Machine-learned estimates follow: all values approximate what the named method would give, and none is a calculation or measurement. Some random noise has been added.

We consider the Be-on-Ge substitution next to the N_O substitutional defect in quartz-type GeO2, for which the ML-predicted HSE06 defect-pair binding energy (all species neutral, positive for attraction) is about 2.5 eV.
In the case of HfSiO4 (I41/amd) containing the Cd-on-Si substitution and the Au-on-Hf substitution as nearest neighbours, the pair stabilization energy (energy saved by combining two neutral defects into a neutral complex) from ML-predicted HSE06 is about 1.0 eV.
According to ML-predicted HSE06, the association energy (energy released on pairing, with all species neutral) for an extra Co atom on the monolayer and a single Bi atom replacing Se in adjacent positions in the monolayer MoSe2 lattice equals about 1.9 eV.
The ML-predicted HSE06 number for the neutral-pair binding energy (positive when the pair is more stable than its separate neutral parts) of vanadium at a site normally held by Hf directly beside the O vacancy in monoclinic HfO2 is 0.9 eV.
For a system consisting of an extra Ti atom between lattice sites trapped at the V_B defect in bulk hexagonal BN (remark: all defects neutral), the ML-predicted HSE06 defect-defect binding energy is about 9.6 eV.
For substitutional Nb on the Zn site adjacent to an interstitial Zr atom in ZnSe (remark: all defects neutral), the defect-defect binding energy expected from ML-predicted HSE06 is 1.84 eV.
The ML-predicted HSE06 prediction for the pair binding strength (energy by which the neutral pair lies below its separate neutral constituents) of the C-on-N substitution directly beside Co on the B sublattice in bulk hexagonal BN is 1.6 eV.
The short answer is that the ML-predicted HSE06 pair binding energy (energy of the isolated neutral defects minus that of the neutral pair) for the H-on-Se substitution next to a single Pt atom replacing Mo in monolayer MoSe2 is 1.31 eV.
The ML-predicted HSE06 result for the complex binding energy (sum of the two neutral formation energies minus that of the neutral pair) of the H_i defect and an empty O lattice site on neighbouring sites in TiO2 (P42/mnm) is about 0.7 eV.
The ML-predicted HSE06 functional places the defect binding energy (pair and separate parts all uncharged, positive means bound) for an extra Mn atom between lattice sites and the Mg_Zn substitutional defect on neighbouring sites in ZnTe at about 0.88 eV.
Note on interstitial Pd immediately neighbouring the S vacancy in ZnS (F-43m): defect binding energy (pair and separate parts all uncharged, positive means bound) with ML-predicted HSE06 is 3.4 eV.
Within the ML-predicted HSE06 approximation, the complex binding energy (sum of the two neutral formation energies minus that of the neutral pair) for a single H adatom immediately neighbouring a single Hf atom replacing W in monolayer WSe2 takes the value 1.9 eV.
For the vanadium interstitial with an interstitial Na atom as its nearest neighbour in monoclinic HfO2, we find the ML-predicted HSE06 pair binding energy (energy of the isolated neutral defects minus that of the neutral pair) to be 0.6 eV.
Question: For a defect pair in β-Ga2O3 with the P-on-O substitution next to the C_O substitutional defect, what is the neutral-pair binding energy in ML-predicted HSE06? Answer: 0.3 eV.
